About these data: all values are estimated by a machine-learned model of the named method and are neither calculated nor measured. Some random noise has been added.

ML-estimated r2SCAN+rVV10 predicts the film-substrate work of separation (including relaxation, with the impurity remaining on the surface where it is more stable) for V-ended VB2(0001) (aluminium diboride structure) coated with Pt3Sn(111), with F at 3/4 monolayer coverage at the boundary (remark: this method has passed no lab check, and failed one on pairs that react) to be about 0.4 J/m².
Checked the ML-estimated HSE06 neutral-state binding energy for the nearest-neighbour configuration of the Ni_i defect and substitutional F on the Ge site in germanium and got about 2.0 eV.
Note that the ML-estimated r2SCAN minimum segregation energy (interface minus semiconductor interior, at the most favourable site) for the ZrSi2 (C49)/SiGe(001) interface with a single Co interstitial (remark: an idealized interface) is -3.1 eV.
Using ML-estimated r2SCAN+rVV10, we find that the relaxed adhesion energy (work per area to split the interface, minimized over which surface keeps the impurity) for the Ir(001)/scheelite-type LiYF4(112) interface after the addition of 10.7 atoms/nm² of S (remark: this method failed a lab check: a work of adhesion's change between two substrates) is 0.4 J/m2.
Using ML-estimated HSE06, we find that the pairing energy (isolated neutral defects minus neutral pair, positive if bound) for the nearest-neighbour configuration of a single Pd atom replacing Ce and one Te atom in place of a host O atom in fluorite CeO2 is 4.3 eV.
For the Ta-on-Ge substitution as a nearest neighbour of the W_i defect in SiGe, ordered as zinc blende (the real alloy is random), the ML-estimated HSE06 binding energy (drop in energy from two distant neutral defects to one neutral pair) is 1.2 eV.
Our ML-estimated r2SCAN estimate of the dopant segregation energy for interstitial Cl at the Mg/Si(111) interface (remark: an idealized interface) is -4.74 eV.
At the ML-estimated r2SCAN level, the minimum segregation energy (interface minus semiconductor interior, at the most favourable site) for one F atom in an interstitial position in the interfacial region of Nb2AlC/Ge(110) (remark: an idealized interface) is about -0.9 eV.
Based on ML-estimated HSE06, the neutral complex binding energy for substitutional Co on the Ge site directly beside the Ru_i defect in SiGe is estimated at 1.7 eV.
With the ML-estimated HSE06 functional, the defect-pair binding energy (all species neutral, positive for attraction) for the 1NN complex of interstitial Ru with P substituting for O in hexagonal La2O3 works out to 3.4 eV.
For a system consisting of a defect pair in tetragonal SrTiO3 with an extra Mn atom between lattice sites next to Ni on the Ti sublattice, the ML-estimated HSE06 pairing energy (isolated neutral defects minus neutral pair, positive if bound) is 5.1 eV.
For the Hf_Ge substitutional defect with an interstitial C atom as its nearest neighbour in Ge (Fd-3m), the neutral-state binding energy expected from ML-estimated HSE06 is 1.97 eV.
